Estimates, from a fitted model

# ML-estimated bandgap [eV]; ML-estimated Debye temperature [kelvin]; ML-estimated bulk modulus [gigapascals]; ML-estimated enthalpy of formation ΔH_f [eV/atom]; ML-estimated indentation hardness [gigapascals]
CsLa2Ag3S5 | 2.40, 218, 45.3, -1.4, 1.57
Au1 I3 Pb2 S2 | 1.58, 120, 23.1, -0.35, 0.75
Mg2Si0.99Ge0.01O4 | 8.27, 773, 138, -3.2, 9.7
GaSbTe0.015 | 0.70, 267, 56, -0.22, 4.26
Bi3 Na5 O22 Ti6 Y2 | 3.35, 456, 111, -2.8, 5.6
Eu0.36Ge0.64Se | 1.40, 222, 40.4, -1.0, 1.75
cesium potassium zinc fluoride (CsKZnF4) | 7.54, 256, 35.1, -2.9, 1.46
bismuth indium oxide (Bi0.04In0.96O2) | 2.85, 411, 176, -1.6, 7.9
F2 O2 S1 | 8.17, 190, 8.2, -1.6, 1.11
cadmium platinum zirconium sulfide (Cd2PtZrS6) | 1.54, 239, 65, -0.9, 2.43
barium mercury phosphide (Ba2HgP2) | 1.01, 200, 42.0, -0.9, 2.50
CdAl4As4S | 2.22, 330, 71, -0.65, 4.76
K1 Li2 P1 S4 | 3.82, 294, 28.0, -1.1, 1.80
silver indium tin oxide (AgIn0.9Sn0.1O2) | 2.99, 293, 128, -1.2, 4.51
Ce1 Ge1 Mg2 S10 Y3 | 2.15, 327, 69, -1.9, 3.68
Ba1 Cl1 La1 S2 | 3.11, 243, 48.6, -2.6, 1.81
tungsten hafnium selenide (W0.95Hf0.05Se2) (P63/mmc) | 1.56, 231, 50, -0.66, 4.14
erbium silver sulfide (ErAgS2) | 2.50, 223, 65, -1.5, 1.63
ZnS0.3Se0.7 | 2.82, 289, 69, -0.9, 1.61
EuCu2Sn0.4Ge0.6Se4 | 1.66, 211, 48.9, -0.8, 2.30
As2 Cu1 Sc1 Se6 | 1.02, 197, 32.3, -0.58, 1.77
KBr0.9Cl0.1 | 7.12, 174, 15.7, -2.1, 0.078
sodium thallium sulfide (NaTlS2) | 2.09, 190, 28.2, -0.69, 0.98
InP0.7Sb0.3 | 0.82, 261, 62, -0.27, 3.93